# Estimates from a network trained on simulations for known or invented materials

| Formula | Symmetry | Case | Method | Remark | Result |
|---|---|---|---|---|---|
| amorphous GeAsTe (atomic ratio Ge:As:Te = 40:11:49) | - | - | ML-r2SCAN+rVV10 | a learned potential made the glass | formation energy 0.1 eV/atom |
| CdTe(001)/WSi2 interface | - | - | ML-r2SCAN meta-GGA | - | interface energy 2.1 J/m² |
| Pt3Cu | R-3m | - | ML-DFT (PBEsol) | - | shear modulus 88 GPa |
| InGaAs (In fraction 0.3125)/In0.25Al0.75As0.1875Sb0.8125 heterostructure (substrate: InAs(001)) | - | - | ML-HSE06 + SOC | this method failed a lab check | electron barrier from the first layer into the second 1.3 eV |
| amorphous Ga20.9Sn13.8In2.6O62.8 | - | - | ML-r2SCAN+rVV10 | a learned potential made the glass | formation energy -1.9 eV/atom |
| amorphous Si44Mg41Sr15 oxide | - | - | ML-r2SCAN meta-GGA | a learned potential made the glass | formation energy -3.0 eV/atom |
| RbMnO4 | P21/c, #14 | - | ML-r2SCAN meta-GGA | - | electronic permittivity 2.9 |
| LiMnPO4 | Cmcm, #63 | neutral oxygen vacancy (V_O), in the oxygen-rich limit | ML-r2SCAN meta-GGA | - | defect formation energy 4.8 eV |